Machine-learning estimates, not calculations

ML-estimated r2SCAN+rVV10 gives P63/mmc Dy(0001) on P63mc CdSe(10-10) (remark: this method failed a lab check: work of separation) a work of separation of 1.74 J/m².